Estimates from a network trained on simulations for materials that may not exist

When PtSe$_{2}$ (0001) on SnTe (110) is calculated with ML-r2SCAN+rVV10 (remark: this method failed a lab check), the work per unit area to separate the interface into two free surfaces is 0.35 J/m^2.
When SiO$_{2}$ (101) (I-42d) on AlTi$_{4}$N$_{3}$ (0001) is calculated with ML-r2SCAN+rVV10 (remark: this method failed a lab check), the work per unit area to separate the interface into two free surfaces is 3.51 J/m^2.
When HfMo$_{2}$ (100) on VNi$_{3}$ (001) is calculated with ML-r2SCAN+rVV10 (remark: this method failed a lab check), the work per unit area to separate the interface into two free surfaces is 5.20 J/m^2.
We ran ML-r2SCAN+rVV10 on MnSb (10-10) on trigonal SiO$_{2}$ (10-11), lattice match 2 (remark: this method failed a lab check) and found that its work per unit area to separate the interface into two free surfaces is 1.53 J/m^2.
We ran ML-r2SCAN+rVV10 on Na$_{2}$Se (111) on InGaP$_{2}$ (112) [zincblende (110)], lattice match 3 (remark: this method failed a lab check) and found that its work per unit area to separate the interface into two free surfaces is 0.33 J/m^2.
We ran ML-r2SCAN+rVV10 on BiAlO$_{3}$ (11-20) on TiS$_{3}$ (001) (remark: this method failed a lab check) and found that its work per unit area to separate the interface into two free surfaces is 0.33 J/m^2.
When BaHCl (101) on rhombohedral LaAlO$_{3}$ (11-20) is calculated with ML-r2SCAN+rVV10 (remark: this method failed a lab check), the work per unit area to separate the interface into two free surfaces is 1.09 J/m^2.
When rhombohedral BaTiO$_{3}$ (11-20) on Ba$_{2}$OTe (001) is calculated with ML-r2SCAN+rVV10 (remark: this method failed a lab check), the work per unit area to separate the interface into two free surfaces is 0.48 J/m^2.